Surrogate-model predictions

crystal & theory & remark & W_sep [J m-2] \\
\hline
hcp Lu(0001)/TaN(11-20) [P-62m] & estimated r²SCAN+rVV10 & - & 4.1 \\
pyrite-type PdAs2(111)/cubic CdSe(111)A & estimated r²SCAN+rVV10 & this method failed a lab check: work of separation & 1.1 \\
interface between Ca(111) and W-terminated WC(0001) & estimated r²SCAN+rVV10 & this method has passed no lab check, and failed one on pairs that react & 2.3 \\
hexagonal Ta4AlC3(0001)/hexagonal Hf5Ge3(10-11) & estimated r²SCAN+rVV10 & - & 3.8 \\
Fm-3m LiBr(110) on I-42m Cu2CdSnTe4(101) & estimated r²SCAN+rVV10 & - & 0.3 \\
Cmcm TlI(001) on Fm-3m YN(100) & estimated r²SCAN+rVV10 & - & 0.5 \\
Fm-3m ThGe(100) on P-6m2 MoP(0001) & estimated r²SCAN+rVV10 & - & 3.6 \\
monoclinic NbSb2(10-1)/monoclinic MoO2(10-1) & estimated r²SCAN+rVV10 & - & 1.1 \\